These calculated values have been blurred a little, so none is exact

4H-SiC, extra, interstitial nitrogen atom beside a carbon atom at an interstitial site | approximate HSE06 (remark: N_i can rearrange into a lower defect) | binding energy (positive if they attract) (C_i(0) + N_i(-1) → C_i–N_i(-1)): 2.62 eV
monoclinic HfO2 in P21/c, F atom at an interstitial site beside Al in place of one Hf atom | approximate HSE06 (remark: Al_Hf–F_i(0) can rearrange into a lower defect; Al_Hf–F_i can rearrange into a lower defect; the host may rearrange around F_i(0); F_i can rearrange into a lower defect) | binding energy with pair and constituents neutral: 2.25 eV